Estimated by a model fitted to DFT

3C-SiC (F-43m), vacancy-mediated vanadium diffusion on the silicon sublattice, q = 0; estimated r2SCAN; migration barrier: 4.54 eV